YbY2Mg2RhC8 (C2) by ML-DFT-r2SCAN → estimated E_gap with SO coupling 0.0 eV
cubic Al2 Ni1 Pt5 Ru1 Zr3 (F-43m, No. 216) by ML-DFT-r2SCAN → interband part of Im ε(ω) at a photon energy of 1 eV 34
La2Co2Ga (Cmmm) by ML-DFT-r2SCAN → maximum integrated spin magnetization within an atomic sphere 1.6 μB
orthorhombic Au3 Hf1 Sb3 Se13 (Cmmm, No. 65) by ML-r2SCAN+rVV10 → electronic density of states at the Fermi level N(E_F) 0.24 per eV per atom